Values estimated by a neural network for known or invented materials (not first-principles results).

| Crystal | Space group | Method | Volume [Å³ per atom] |
|---|---|---|---|
| orthorhombic Ir6MnCr5 | Immm | ML-r²SCAN | 13.6 |
| monoclinic Au3OAl | P21/m | ML-r²SCAN | 15.6 |
| orthorhombic InS (indium(II) sulfide) | Cmcm | ML-r2SCAN+D4 | 25.1 |
| trigonal TaHgCsCl6 | P312 | ML-r2SCAN+rVV10 | 36.2 |
| monoclinic MoCu2O3 | P21/m | ML-r²SCAN | 12.2 |
| monoclinic PtSn2Mn9Ca18O36 | P2 | ML-r²SCAN | 12.4 |
| orthorhombic Nb2Mg | Cmmm | ML-r2SCAN+rVV10 | 19.1 |
| hexagonal In2Zr6Sb | P-62m | ML-r²SCAN | 23.0 |
| tetragonal In2CdSiP4 | P-421m | ML-r2SCAN+rVV10 | 23.4 |
| rhombohedral Pb3O4 (lead tetroxide) | R-3m | ML-r2SCAN+U+rVV10 | 17.3 |
| CuAlGeTe4 | I-4 | ML-r2SCAN+rVV10 | 29.0 |
| rhombohedral Sc2CN | R3m | ML-r²SCAN | 12.2 |
| orthorhombic Co3Ti2 | Cmcm | ML-r²SCAN | 12.7 |
| tetragonal Mn2Cr3Rb13Si10HF10 | P4mm | ML-r²SCAN | 23.3 |
| rhombohedral SnRh3Ag2 | R-3m | ML-r²SCAN | 16.2 |
| tetragonal Fe5Mn7Y2Ca6Ba4O36 | P4/mbm | ML-r2SCAN+U | 11.3 |